ML-DFT (r2SCAN) gives MnCr2Se3S (Imm2, No. 44) an energetic preference for ferromagnetism over the lowest-lying alternative ordering of -3 meV per magnetic atom.

ML-HSE06+SOC gives an InP/GaAsSb (Sb fraction 0.9375) heterostructure on a (001) GaSb substrate a predicted band gap Eg of the second layer of 0.516 eV.

ML-r2SCAN+rVV10 gives Pr3Ga2Sn2SbPb (Cmcm, No. 63) a ħω_p,min of 2.09 eV.

ML-DFT (r2SCAN) gives Mg2NiPt3 (Cmmm) an Im ε_inter at ħω = 0.5 eV of 58.

ML-r2SCAN+rVV10 gives BaCa2Cu (P-3m1) a cohesion energy of 2.68 eV/atom.

ML-DFT (r2SCAN) gives HfZr12As2Pd12 (Pmna, No. 53) an Im ε_inter at ħω = 1.5 eV of 26.2.

ML-r2SCAN+U predicts that Cu6Mn9O20 (C2/m) has a V/N of 10.3 Å³ per atom.

ML-r2SCAN+U gives Mn2PSbO6 (P21/c, No. 14) a logarithmic volume derivative of the magnetic moment of 0.06.